Estimated by a model fitted to DFT

formula, method, work of separation [J/m²]
I41/amd LuPO4(100) on F-43m AlSb(110), surrogate r2SCAN+rVV10, 1
P4/mbm V3B2(100) on Pm-3m MgAu(100), surrogate r2SCAN+rVV10, 3.08